Estimated by a model fitted to DFT

- zinc-blende GaP, Ca occupying one Ga site and Mn at an interstitial site on neighbouring sites: ML-predicted HSE06 (remark: shallow levels aren't counted) distance of the 0/-1 level below the conduction band 0.53 eV
- diamond, nearest-neighbour configuration of a vacancy on the C sublattice and substitutional Ge on the C site: ML-estimated HSE06 (remark: shallow levels aren't counted) transition level above valence band (0/-1) 1.85 eV
- CaF2 (Fm-3m), mobile interstitial La with charge +3, fluorite-type: ML-estimated r2SCAN activation energy for migration 3.05 eV
- 2H-MoS2, germanium in place of one molybdenum atom next to potassium in place of one molybdenum atom: ML-predicted HSE06 binding energy (positive if they attract) (Ge_Mo(-1) + K_Mo(0) → Ge_Mo–K_Mo(-1)) 1.26 eV
- HfO2 (Pca21), Be_i defect adjacent to the Te-on-O substitution: estimated HSE06 charge-neutral pair binding energy 0.63 eV
- ZnTe (F-43m), migration of interstitial P, zinc-blende, charge -1: surrogate r2SCAN activation energy for migration 0.62 eV
- HfZrO4 (Pc), nearest-neighbor pair of interstitial Fe and a vacancy on the Zr site, an ordered alloy: ML-estimated HSE06 energy lowering upon pairing, v_Zr(-4) + Fe_i(+2) → v_Zr–Fe_i(-2) 3.66 eV
- diamond cubic Si (Fd-3m), Te occupying one Si site adjacent to a single Cu interstitial: ML-estimated HSE06 neutral-state association energy 0.61 eV
- rock-salt MgO, complex of Sb at a Mg site and substitutional Sc on the Mg sublattice: estimated HSE06 complex binding energy with E_F at mid-gap -0.29 eV
- diamond-cubic Ge, Zn-on-Ge substitution with a single Zn atom replacing Ge as its nearest neighbour: ML-predicted HSE06 (remark: shallow levels aren't counted) energy of the -2/-3 transition below the conduction band bottom 0.26 eV
- anatase (TiO2), complex of a silicon atom occupying an oxygen site and an extra, interstitial titanium atom: estimated HSE06 (remark: shallow levels aren't counted) position of the +1/0 level above the VBM 3.48 eV
- wurtzite AlN, nearest-neighbour configuration of the Na_Al substitutional defect and a single Be interstitial: surrogate HSE06 binding energy for Na_Al(-2) + Be_i(+2) → Na_Al–Be_i(0) 3.38 eV
- quartz-type GeO2, Sn on the Ge site beside Mg replacing a Ge atom: ML-HSE06 defect-pair binding energy for Mg_Ge(-2) + Sn_Ge(0) → Mg_Ge–Sn_Ge(-2) 0.03 eV
- 4H-SiC (P63mc), Cl_Si-P_Si pair: ML-predicted HSE06 (remark: shallow levels aren't counted) thermodynamic charge transition level (+3/+2) from the valence band 0.64 eV
- monoclinic ZrO2, Ta_Zr substitutional defect immediately neighbouring a single Ti atom replacing Zr: ML-predicted HSE06 (remark: shallow levels aren't counted) energy of the +1/0 transition below the conduction band bottom 1.7 eV
- rutile SnO2 (P42/mnm), extra, interstitial Sn atom beside C replacing a Sn atom: ML-HSE06 binding energy for E_F pinned at the valence band's top 2.23 eV
- tetragonal SrTiO3, S on O's site next to a vacancy of Ti: estimated HSE06 pair binding energy at total charge -4 0.87 eV
- α-Al2O3, Ge substituting for Al and the Be_Al substitutional defect on neighbouring sites: ML-predicted HSE06 binding energy (attraction positive) for Be_Al(-1) + Ge_Al(+1) → Be_Al–Ge_Al(0) 0.72 eV
- wurtzite BeO, mobile interstitial N with charge +1: ML-predicted r2SCAN activation energy for migration 2.18 eV
- wurtzite GaN, C_i defect and the Na_i defect side by side: estimated HSE06 energy gain upon C_i(-1) + Na_i(+1) → C_i–Na_i(0) 1.11 eV
- Sc2O3 (Ia-3), Se migration by the vacancy mechanism, bixbyite, on O's site, paired with a vacancy of O, charge -2: estimated r2SCAN diffusion barrier 3.36 eV
- beta-Si3N4, nearest-neighbour pair of Sn at a site normally held by Si and In occupying one Si site: ML-predicted HSE06 binding energy of the pair in charge state -1 -0.17 eV
- bulk 2H-WS2, Nb_W substitution beside Ga replacing a W atom: ML-HSE06 (remark: shallow levels aren't counted) -2/-3 thermodynamic level (from VBM) 1.04 eV
- low quartz (SiO2), complex of a B_Si substitution and a zinc atom occupying a silicon site: ML-HSE06 binding energy (positive if they attract) (between neutral defects) 1.55 eV
- fluorite CeO2, N on O's site next to Sc on Ce's site: ML-HSE06 (remark: shallow levels aren't counted) (+6/+4) level measured from the valence band maximum 0.74 eV
- In0.5Ga0.5As, with In and Ga in alternate (001) planes (the real alloy is mostly random), first-neighbour pair formed by one Nb atom in place of a host Ga atom and O substituting for As: surrogate HSE06 binding energy associated with Nb_Ga(0) + O_As(+1) → Nb_Ga–O_As(+1) 0.57 eV
- zinc-blende GaAs, Mg at a Ga site beside substitutional Ga on the As sublattice: ML-estimated HSE06 (remark: shallow levels aren't counted) transition level for -1/-2 relative to the VBM 1.11 eV
- bixbyite In2O3, complex of Mo substituting for In and an extra, interstitial N atom: ML-predicted HSE06 (remark: shallow levels aren't counted) depth of the +5/+4 level below the CBM 2.45 eV
- wurtzite ZnO (P63mc), complex of the In_Zn substitutional defect and the F_i defect at nearest-neighbour separation: ML-predicted HSE06 pair binding energy for a Fermi level at mid-gap 0.72 eV
- zircon, ZrSiO4, C_O–V_O complex [0]: ML-r2SCAN rate-limiting migration barrier 2.22 eV
- Ga2O3 (C2/m), mobile interstitial Cr carrying total charge 0, β-phase: ML-predicted r2SCAN activation energy for migration 0.39 eV
- crystalline InGaZnO4, with Ga and Zn ordered in rows, complex of Sb replacing an In atom and Ta at a Zn site: estimated HSE06 (remark: shallow levels aren't counted) transition level above valence band (+3/+2) 2.92 eV